# Machine-learning estimates for known or invented materials

Sr3Al8 [Immm] / ML-r²SCAN / Q_LSP (−ε′/ε″) at 633 nm: 0.0
ordered YIn0.75Ga0.25 [Pmm2] / ML-r²SCAN / Q_LSP (−ε′/ε″) at 633 nm: 0.0
AgCuHgSiSe4 [I-4] / ML-r2SCAN+rVV10 / Q_LSP (−ε′/ε″) at 633 nm: 0.0
Au3Ga2Al [Pmmn] / ML-r²SCAN / Q_LSP (−ε′/ε″) at 633 nm: 0.3
SrCaAu10 [Pmmm] / ML-r²SCAN / Q_LSP (−ε′/ε″) at 633 nm: 0.7
WMo11 [Immm] / ML-r²SCAN / Q_LSP (−ε′/ε″) at 633 nm: 0.0
MgZn3Cu2Ir2 [P4/mmm] / ML-r²SCAN / Q_LSP (−ε′/ε″) at 633 nm: 0.3
SrCa4TaAg5 [P4/nmm] / ML-r²SCAN / Q_LSP (−ε′/ε″) at 633 nm: 0.7
Ir4Ga5Mo [C2/m] / ML-r²SCAN / Q_LSP (−ε′/ε″) at 633 nm: 0.1
ScMgPtAg [F-43m] / ML-r²SCAN / Q_LSP (−ε′/ε″) at 633 nm: 1.0
La2Mg2Co [Pmmm] / ML-r²SCAN / Q_LSP (−ε′/ε″) at 633 nm: 0.4
Mg3TiNbBPd13 [Cmcm] / ML-r²SCAN / Q_LSP (−ε′/ε″) at 633 nm: 0.1
La3Pd4Zn7 [C2/m] / ML-r²SCAN / Q_LSP (−ε′/ε″) at 633 nm: 0.5
VNi6Pt2 [C2/m] / ML-r²SCAN / Q_LSP (−ε′/ε″) at 633 nm: 0.5
La2NiCuZn4 [Amm2] / ML-r²SCAN / Q_LSP (−ε′/ε″) at 633 nm: 0.1
Sn2SbTe3 [P-31m] / ML-r2SCAN+rVV10 / Q_LSP (−ε′/ε″) at 633 nm: 0.6